Learned estimates of DFT results.

an ML model of the study of adsorption in HSE06 (starting from r2SCAN's structures) gives the (01-18) surface of BaLa2Ge4N8 [R3m] an adsorption energy of S by HSE06 of -1.32 eV.